Surrogate-model predictions

compound, space group, case, functional, remark, result
β-Ga2O3, C2/m, Al_Ga-W_Ga pair, ML-HSE06, -, binding energy (positive if they attract) (Al_Ga(0) + W_Ga(0) → Al_Ga–W_Ga(0)) -0.04 eV
monoclinic HfO2, P21/c, N on O's site next to a vacancy of O, surrogate HSE06, -, binding energy of the pair in charge state -1 0.08 eV
alpha-quartz GeO2, P3121, single C interstitial and the N_O substitutional defect side by side, ML-predicted HSE06, shallow levels aren't counted, "+2/+1 level, VBM-referenced 1.04 eV"
β-Si3N4, -, B on Si's site next to Sc on Si's site, estimated HSE06, -, fixed-charge binding energy for B_Si(0) + Sc_Si(-1) → B_Si–Sc_Si(-1) 0.59 eV
zinc-blende GaAs, -, P on the As site paired with interstitial As, ML-estimated HSE06, -, fixed-charge binding energy (q = 0) 0.42 eV
bixbyite In2O3, Ia-3, nearest-neighbor pair of yttrium replacing an indium atom and beryllium at an indium site, ML-estimated HSE06, -, equilibrium binding energy at the host's own trapped hole's level 0.37 eV
ZrO2, P42/nmc, "Ni interstitial with charge +2, tetragonal", ML-r2SCAN, -, migration barrier 2.27 eV
"SiGe, ordered as zinc blende (the real alloy is random)", -, N_Ge-O_i pair, surrogate HSE06, shallow levels aren't counted, 0/-1 charge-state transition energy above the VBM 0.68 eV
silicon, -, Sb interstitial in the +3 charge state, ML-predicted r2SCAN, -, migration barrier 1.53 eV
α-Al2O3, -, Be occupying one Al site and an extra Cr atom between lattice sites on neighbouring sites, ML-predicted HSE06, -, binding energy (positive if they attract) (Be_Al(-1) + Cr_i(+1) → Be_Al–Cr_i(0)) 1.09 eV
wurtzite GaN, -, Cl_i interstitial paired with interstitial fluorine, ML-HSE06, shallow levels aren't counted, ε(+1/0) − E_V 0.44 eV
low quartz (silica), -, defect pair of interstitial vanadium and interstitial H, surrogate HSE06, -, pairing energy (energy cost of separating the pair) for H_i′ + vanadium_i^• → (H_i-vanadium_i)^× 2.47 eV
CuAu-I ordered InGaAs2, -, "Al on Ga's site next to Zn on Ga's site, an ordered alloy", ML-predicted HSE06, -, binding energy associated with Al_Ga(0) + Zn_Ga(-1) → Al_Ga–Zn_Ga(-1) -0.02 eV
InGaZnO4, P2/m, "first-neighbour pair formed by the Be-on-Zn substitution and the N_O substitutional defect, an ordered alloy", ML-HSE06, -, pair binding energy at total charge -1 -0.07 eV
4H-SiC, -, substitutional P on the Si site with the Si vacancy as its nearest neighbour, ML-predicted HSE06, -, reaction energy gain for P_Si(+1) + v_Si(-2) → P_Si–v_Si(-1) 1.23 eV
zinc-blende ZnSe, -, Hf on Zn's site next to Y on Zn's site, estimated HSE06, -, binding energy at E_F = mid-gap -0.61 eV
zinc-blende CdTe, -, substitutional C on the Cd site next to the Sb_Cd substitutional defect, estimated HSE06, shallow levels aren't counted, transition level above valence band (+3/+1) 0.61 eV
bulk 2H-WSe2, -, Cr atom at an interstitial site in charge state +1, ML-HSE06, -, migration enthalpy 0.89 eV
zinc-blende BAs, -, Be on B's site next to La on B's site, ML-predicted HSE06, shallow levels aren't counted, thermodynamic charge transition level (0/-1) from the valence band 0.31 eV
wurtzite ZnO, P63mc, substitutional Na on the Zn sublattice beside an As atom occupying a Zn site, ML-estimated HSE06, shallow levels aren't counted, CBM-referenced depth of ε(+2/+1) 0.88 eV